# A fitted model's guesses for known or invented materials

ML-DFT (r2SCAN) gives Ba$_{2}$Cu$_{6}$GaSi (R-3m, No. 166) a plasma frequency of 3.29 eV.

ML-r2SCAN with HSE06 band edges predicts that a vacancy on the Sn sublattice ($\mathrm{V_{Sn}}$) in Nb$_{2}$Sn$_{3}$Se$_{8}$ (Pbam, No. 55) (remark: further charges may be stable) has a transition level above valence band (0/-1) of 0.16 eV.

ML-r2SCAN with HSE06 band edges gives the VSb$_{2}$/6H-SiC(0001) contact (remark: this method failed a lab check) an electron barrier of 0.78 eV.

ML-r2SCAN+U and HSE06 predicts that SrMgMn$_{3}$S$_{2}$O$_{12}$ (Cm, No. 8) has an electronic permittivity of 2.88.

ML-DFT (r2SCAN) predicts that the (10-11) surface of Re3Pt3Se2 (P63mc) has a work function of 4.96 eV.

ML-DFT (r2SCAN) predicts that IrNiCuGa (F-43m, No. 216) has an estimated band gap of 0.00 eV.

ML-DFT (r2SCAN) gives Ni$_{3}$RuFe$_{4}$ (Pm, No. 6) a plasma energy in r2SCAN of 3.95 eV.

ML-r2SCAN+rVV10 gives R-3m Bi2Te2S(0001) on Pa-3 RuTe2(110) (remark: this method failed a lab check) a work of separation of 0.45 J/m².

ML-r2SCAN+U gives the (110) facet of lithium nickel phosphate (LiNiPO$_{4}$) (Imma, No. 74) an ionization potential of 6.30 eV.

ML-DFT (r2SCAN) gives CsK$_{3}$Ni$_{6}$S$_{8}$ (Fmmm, No. 69) a hole mass of 3.6 m_e.

ML-r2SCAN+rVV10 gives glassy Sb$_{0.52}$Ge$_{0.33}$S$_{0.15}$ (remark: a learned potential made the glass) a Young's modulus of 40.0 GPa.

ML-r2SCAN+rVV10 gives melt-quenched amorphous Ta$_{0.67}$Si$_{0.33}$ (ρ = 2.722 g/cm³) (remark: a learned potential made the glass) a Young's modulus of 242 GPa.

ML-DFT (r2SCAN) gives the RhSi/AlGaSb$_{2}$(001) contact an interface energy of 0.84 J/m².

ML-DFT (r2SCAN) predicts that the (001) surface of Sc4DyN4 (I4/m) has a work function of 2.48 eV.

ML-r2SCAN+rVV10 gives I41/amd Sn(100) on P63/mcm Zr5Ge3(10-10) (remark: this method failed a lab check) a work of separation of 2.74 J/m².

ML-DFT (r2SCAN) predicts that K$_{3}$Ho(PO$_{4}$)$_{2}$(100) surface (P2$_{1}$/m, No. 11) (from the bulk band edges) (remark: 4f levels left out) has an ionization potential of 4.64 eV.